Task: estimate the ML-r2SCAN+U+rVV10 result for the (001) facet of calcium titanium oxide [No. 62].
Answer: ionization energy 6.58 eV

Task: estimate the ML-HSE06 result for In on the Cd site in Cd4Se3O [No. 146] (remark: further charges may be stable).
Answer: transition level above valence band (+1/0) 1.22 eV

Task: estimate the ML-r2SCAN+rVV10 result for tetragonal BaO2(001) grown on rhombohedral SrSn2As2(0001) (remark: this method failed a lab check).
Answer: work of separation 0.41 J/m²

Q: What does an ML model of the study of adsorption in HSE06+D4 (starting from r2SCAN's structures) give for the (010) facet of SnAs5 [No. 63]?
A: The adsorption energy of H by HSE06+D4 is 0.34 eV.

Q: What does ML-r2SCAN give for Ca3UFe2O9 [No. 160] (remark: without LO-TO splitting)?
A: The highest zone-center phonon is 767 cm⁻¹.

Q: What does ML-r2SCAN give for Ag2MgSiSeO3 [Cm]?
A: The shear modulus is 21.7 GPa.

Task: estimate the ML-r2SCAN result for ZrO2 with a Rh overlayer (remark: a learned potential made the glass; this method failed a lab check).
Answer: effective work function 4.76 eV

Q: What does ML-r2SCAN+rVV10 give for C5H6N4OS [No. 15]?
A: The hole mass is 6.5 m_e.

Task: estimate the ML-r2SCAN result for Sr3La2YTa3O15 [No. 160].
Answer: formation energy -3.48 eV per atom

Q: What does ML-r2SCAN+rVV10 give for a single barium impurity atom in phosphorus [No. 194]?
A: The heat of solution from its element is 0.57 eV.

Task: estimate the ML-r2SCAN result for the (001) facet of NaY2CuS4 [No. 63].
Answer: surface energy 0.56 J/m²

Q: What does ML-r2SCAN give for the (21-30) facet of CaZnOTe [No. 186]?
A: The surface energy is 0.47 J/m².

Q: What does ML-r2SCAN give for N2RuIn [No. 225]?
A: The plasma frequency is 5.33 eV.

Task: estimate the ML-r2SCAN+U result for a neutral Sn-site vacancy in MgFeSn2O6 [No. 60] (Sn-rich).
Answer: formation energy 4.10 eV

Task: estimate the ML-r2SCAN result for ScRuZn [No. 129].
Answer: plasma frequency 4.32 eV

Task: estimate the ML-r2SCAN+rVV10 with HSE06 band edges result for the Sn(101)/MoSSe monolayer (Se side down) contact (remark: this method failed a lab check).
Answer: electron barrier 0.88 eV

Q: What does ML-r2SCAN+U give for LaGd2CuO6 [No. 2] (remark: without LO-TO splitting)?
A: The highest zone-center phonon is 634 cm⁻¹.

Task: estimate the ML-r2SCAN result for PdSO4 [C2/c].
Answer: mean lattice thermal conductivity with one isotope of each element at 300 K by the Boltzmann equation in r2SCAN 7.4 W/(m K)

Task: estimate the ML-r2SCAN result for (Th,Nb)Ox-inserted amorphous SiO2/HfO2 (inserted cations: 75% Th, 25% Nb) (remark: a learned potential made the glass; this method failed a lab check; the HfO2 is largely crystalline).
Answer: threshold shift -0.289 V

Q: What does ML-r2SCAN+rVV10 give for InIrF6 [P1]?
A: The estimated band gap is 1.74 eV.

Q: What does ML-HSE06 give for interstitial Se in Co2Ag4P4Se7S2 [P-3m1] (remark: further charges may be stable)?
A: The transition level above valence band (+1/0) is 0.38 eV.

Task: estimate the ML-r2SCAN+U result for LiCuO2 [No. 115].
Answer: shear modulus 36.9 GPa

Q: What does ML-r2SCAN with HSE06 band edges give for Mg on the Ga site in Ca3Ga2P4 [No. 15] (at the defect's most favorable μ limit) (remark: further charges may be stable)?
A: The formation energy with Fermi level in mid gap is 0.04 eV.

Task: estimate the ML-r2SCAN with HSE06 band edges result for Te on the Mo site in magnesium molybdate [No. 13] (remark: further charges may be stable).
Answer: transition level above valence band (0/-1) 3.32 eV

Q: What does ML-r2SCAN give for PrPd4O12 [Im-3]?
A: The bulk modulus is 164 GPa.

Task: estimate the ML-r2SCAN result for Al2O3 with a TiPd overlayer, interfacial oxygen 2 nm⁻² (remark: a learned potential made the glass).
Answer: unrelaxed work of separation 2.75 J/m²

Task: estimate the ML-r2SCAN+rVV10 result for 2L-BiSiTe (remark: this method failed a lab check).
Answer: work of separation 0.306 J/m²

Task: estimate the ML-r2SCAN result for a-W0.77Zn0.23O1.35N0.79 (remark: a learned potential made the glass).
Answer: static dielectric constant 15.6

Q: What does ML-r2SCAN+U give for SrFeInO4 [No. 74]?
A: The hole mass is 2.37 m_e.

Q: What does ML-r2SCAN give for the (31-1) facet of Ca5Ge5Si2 [No. 12]?
A: The surface energy is 0.66 J/m².

Task: estimate the ML-r2SCAN result for a neutral Be-site vacancy in Sr2BeSi2O7 [No. 136] (Be-rich).
Answer: formation energy 9.50 eV

Q: What does ML-r2SCAN give for V5MoCr4 [No. 123]?
A: The plasma frequency is 5.26 eV.